1. La4 Ni1 Pt3 (Pmm2, orthorhombic): ML-r²SCAN enthalpy of formation -1.02 eV per atom